Rough figures, taken from calculations and perturbed at random

Formula	System	Functional	Binding energy (attraction positive) for Si_Hf(0) + v_O(0) → Si_Hf–v_O(0) [eV]
m-HfO2	silicon substituting for hafnium paired with an oxygen vacancy	approximate HSE06	0.73